At the ML-DD-RSH-CAM level, Na on Ba's site in Ba2Sn3O8 (C2/m) (remark: further charges may be stable) shows a (0/-) defect level above the top of the valence band of 2.3 eV.

At the ML-hybrid DFT (HSE06) level, substitutional lithium on the zinc site in CuZn2AlS4 (I-42m) (remark: further charges may be stable) shows a (0/-) defect level above the top of the valence band of 0.3 eV.